| Formula | Symmetry | Functional | Remark | Result |
|---|---|---|---|---|
| RuSr gate on amorphous ZrO2 | - | ML-r2SCAN | a learned potential made the glass; this method failed a lab check | effective gate work function φ_m,eff 3.56 eV |
| tetragonal MnF2(100)/cubic Si(100) heterojunction | - | ML-r2SCAN+rVV10 with HSE06 band edges | - | band offset VBM(film) − VBM(substrate) -2.47 eV |
| Hf14Zr22N23 | Pmm2, no. 25 | ML-r2SCAN | - | shear modulus G 125 GPa |
| Mg2AlGa3O8 | Amm2, no. 38 | ML-r2SCAN | - | bulk elastic modulus 192 GPa |